Machine-learning estimates, not calculations

Task: estimate the ML-r²SCAN+rVV10 result for SrTiO3(100) (Pm-3m) with a ScPO4(110) (I41/amd) overlayer.
Answer: ideal work of separation 0.7 J m-2

Q: What does ML-r²SCAN+rVV10 give for BaO2(001) (I4/mmm) with an YSi2(103) (I41/amd) overlayer (remark: this method failed a lab check: work of separation)?
A: The ideal work of separation is 1.5 J m-2.